Estimates, from a fitted model

Columns: ML-estimated formation enthalpy [eV/atom]; ML-estimated coefficient of thermal conductivity [W/(m K)]; ML-estimated highest phonon frequency [cm⁻¹]; ML-estimated modulus of rigidity [GPa]; ML-estimated volume per atom V₀ [Å³]
Zn2C6 is 0.44, 11, 2100, 31.8, 13.40
Cd0.97Cu0.03O is -1.3, 6.2, 330, 46.7, 13.00
molybdenum antimonide MoSb2 is -0.09, 7.6, 260, 65, 21.6
barium phosphide Ba14P19 is -1.1, 1.1, 410, 21.0, 29.8
lithium titanium sulfide Li2Ti3S7 is -1.5, 1.2, 410, 28.1, 18.18
gallium germanide Ga5Ge is -0.02, 34, 230, 25.6, 19.23
LaBe intermetallic is -0.02, 17, 340, 28.7, 23.6
cubic Mo0.8Fe0.2 intermetallic (No. 229) is 0.05, 21, 280, 104, 14.81